Properties predicted by machine learning for possibly hypothetical materials

- La$_3$Br in R$\bar{3}$c, No. 167, (10$\bar{1}$1)-oriented surface: ML-DFT-r2SCAN surface formation energy 0.65 J m-2
- Bi$_2$Ga$_4$O$_{10}$ in P2$_1$2$_1$2, No. 18, (102)-oriented surface: ML-r²SCAN+rVV10 surface formation energy 1.13 J m-2